Estimates, from a fitted model

Columns: ML-estimated melting temperature T_m [K]; ML-estimated Hill shear modulus [gigapascals]; ML-estimated volume per atom [Å³ per atom]; ML-estimated Debye temperature [K]; ML-estimated volume modulus [GPa]
monoclinic Eu<sub>10</sub>Mn<sub>6</sub>Ge<sub>13</sub> (C2/m, #12) | 1358 39 22.8 246 53
Ge<sub>2</sub>Sb | 725 32 24.1 262 52
cubic LiClO<sub>3</sub> (P2<sub>1</sub>3, #198) | 501 16 12.68 360 28.5
Pd3In2S2 | 1086 31 18.27 221 87
PO<sub>2</sub> | 613 18 13.53 350 25.5
KCu<sub>2</sub>Cl<sub>3</sub> | 546 8 23.7 178 19.5
PPtSe3 | 892 16 23.4 174 29.1
Eu<sub>5</sub>Sn<sub>9</sub> | 1221 25 28.3 194 44.8
orthorhombic Sb<sub>1.98</sub>As<sub>0.02</sub>O<sub>3</sub> (Pccn, #56) | 914 24 16.69 263 28.3
Ca2LaNbN4 (Pmn21) | 1966 47 16.52 396 97
orthorhombic CsCaI<sub>3</sub> (Cmcm, #63) | 915 6.7 44.5 117 12.9
ReF<sub>4</sub> | 668 19 13.35 245 29.3
Rb2SeBr6 | 875 7.7 32.4 138 16.1
TmBiO<sub>3</sub> | 1682 47 14.81 289 90
Mg<sub>20</sub>Sb<sub>7</sub> | 1078 24 23.8 306 39.1
Tl<sub>2</sub>Sn(SiSe<sub>3</sub>)<sub>2</sub> | 850 11 28.0 153 22.4
KRe<sub>2</sub>Zr<sub>2</sub> | 1753 32 23.5 206 65
SbSe | 886 18 27.4 191 39.8
DyPS3.94O0.06 | 1251 20 22.8 266 44.2
I3N | 306 5.3 36.8 102 8.4
tetragonal LaMg<sub>12</sub> (I4/mmm, #139) | 927 23 24.8 355 37.0
Cu<sub>12</sub>P<sub>4</sub>O<sub>13</sub> | 1082 20 11.97 280 66
K<sub>3</sub>SeH | 899 12 28.0 236 19.0
Al2Zn2Ga4Se3S8 | 1381 27 21.8 307 51